formula & symmetry & system & method & heat-capacity-weighted mean anharmonic linewidth relative to frequency (%) \\
\hline
Y4Sc2Au4C3S5 & C2/c & at 300 K & ML-r²SCAN & 3.07 \\